Surrogate-model predictions

1. C15 LuIr2(110) on a bcc V(100) substrate: ML-estimated r2SCAN+rVV10 work of separation (WoS) 5.4 J/m2
2. tetragonal BaTiO3(100) on a tetragonal AgAlS2(101) substrate: ML-estimated r2SCAN+rVV10 work of separation (WoS) 1.38 J/m2
3. hexagonal Co(10-11) on a tetragonal NbPd3(101) substrate: ML-estimated r2SCAN+rVV10 work of separation (WoS) 4.88 J/m2
4. Im-3m Mo(100) on P4/mmm FePt(101): ML-estimated r2SCAN+rVV10 work of separation (WoS) 4.24 J/m2
5. bcc Mo(110) on a tetragonal YB4(001) substrate: ML-estimated r2SCAN+rVV10 work of separation (WoS) 3.64 J/m2
6. fluorite-type NiSi2(111) on an orthorhombic KAs(010) substrate: ML-estimated r2SCAN+rVV10 (remark: this method failed a lab check: work of separation) work of separation (WoS) 0.47 J/m2
7. rhombohedral LiRhO2(10-14) on a rhombohedral Y6WO12(11-20) substrate: ML-estimated r2SCAN+rVV10 work of separation (WoS) 1.37 J/m2
8. cubic VN(100) on a cubic CoSi(110) substrate: ML-estimated r2SCAN+rVV10 work of separation (WoS) 1.49 J/m2
9. bcc Na(100) on an orthorhombic PtGe(011) substrate: ML-estimated r2SCAN+rVV10 work of separation (WoS) 1.55 J/m2
10. hexagonal AuSn(0001) on a TaN(10-10) (P-6m2) substrate: ML-estimated r2SCAN+rVV10 work of separation (WoS) 1.13 J/m2
11. tetragonal Sr2Nb5O9(001) on a tetragonal InGaP2(100) [zincblende (110)] substrate: ML-estimated r2SCAN+rVV10 (remark: this method failed a lab check: work of separation) work of separation (WoS) 0.94 J/m2
12. Pnma SrNbO3(010) on P4/nmm BaZrN2(001): ML-estimated r2SCAN+rVV10 (remark: this method failed a lab check: work of separation) work of separation (WoS) 3.18 J/m2
13. P-3m1 MgCl2(0001) on Pmn21 Cu2ZnSiS4(010): ML-estimated r2SCAN+rVV10 work of separation (WoS) 0.23 J/m2
14. hexagonal LaZn5(10-10) on a cubic ThN(111) substrate: ML-estimated r2SCAN+rVV10 work of separation (WoS) 2.52 J/m2
15. P6/mmm ScB2(0001) on I41/a CaMoO4(101): ML-estimated r2SCAN+rVV10 (remark: this method failed a lab check: work of separation) work of separation (WoS) 2.76 J/m2
16. L12 Ni3Si(100) on a trigonal Ta2C(10-10) substrate: ML-estimated r2SCAN+rVV10 work of separation (WoS) 5.98 J/m2
17. anti-ThCr2Si2-type Gd2BiO2(001) on a tetragonal SrO2(001) substrate: ML-estimated r2SCAN+rVV10 (remark: this method failed a lab check: work of separation) work of separation (WoS) 4.45 J/m2
18. monoclinic BiO2(100) on a tetragonal BaO2(001) substrate: ML-estimated r2SCAN+rVV10 work of separation (WoS) 0.58 J/m2
19. hexagonal Zr(10-11) on a fcc Ni(100) substrate: ML-estimated r2SCAN+rVV10 work of separation (WoS) 4.66 J/m2
20. Fm-3m VN(100) on Im-3m Mo(111): ML-estimated r2SCAN+rVV10 work of separation (WoS) 3.01 J/m2
21. C2/m Sr2Ru3O10(10-1) on Fm-3m BaO(100): ML-estimated r2SCAN+rVV10 (remark: this method failed a lab check: work of separation) work of separation (WoS) 0.94 J/m2
22. orthorhombic NiGe(001) on a hexagonal TiSe(10-10) substrate: ML-estimated r2SCAN+rVV10 work of separation (WoS) 1.11 J/m2
23. R-3c Ni3C(01-12) on Pm-3m YAg(111): ML-estimated r2SCAN+rVV10 work of separation (WoS) 3.91 J/m2
24. hexagonal LaZn5(0001) on a fcc Au(100) substrate: ML-estimated r2SCAN+rVV10 work of separation (WoS) 2.98 J/m2